Estimates, from a fitted model

The ML-estimated ΔH_f exhibited by Cs2Ru is 0.19 eV/atom.
It is known that Pd2Sc has an ML-estimated formation enthalpy of -0.97 eV/atom.